Rough figures, taken from calculations and perturbed at random

[approximate HSE06] HfZrO4 (space group Pc), Cr migration by the interstitial mechanism, ordered ferroelectric, charge 0, unpaired electrons: 2 (remark: If the spin changes on the way, to 4 unpaired electrons, the barrier in r2SCAN could be as low as 1.94 eV; If the spin changes on the way, to 4 unpaired electrons, the barrier in HSE06 could be as low as 1.79 eV): long-range migration barrier (along [1 0 0]) = 2.62 eV
[approximate r2SCAN] HfO2 (space group Pca21), Sn interstitial [0], polar orthorhombic: migration barrier (along [1 0 0]) = 1.56 eV
[approximate r2SCAN] rutile GeO2, Zr_Ge bound to a nearest-neighbour Ge vacancy, q = -4: hopping barrier for long-range diffusion (along [1 1 0]) = 3.3 eV
[approximate r2SCAN] Si (space group Fd-3m), Ni migration by the interstitial mechanism, diamond-cubic, charge 0: migration barrier (in all three dimensions) = 0.52 eV